Calculated results with some random noise added

ZnO, Br_int^-1, wurtzite / approximate r2SCAN / migration barrier (in all three dimensions): 1.17 eV
ZnS (space group F-43m), Ag migration by the interstitial mechanism, zinc-blende, charge +1 / approximate HSE06 / long-range migration barrier (in all three dimensions): 0.13 eV
bulk hexagonal BN, Na_int, q = +1 / approximate HSE06 / energy barrier for diffusion (excluding formation) (within the (0 0 1) plane): 0.69 eV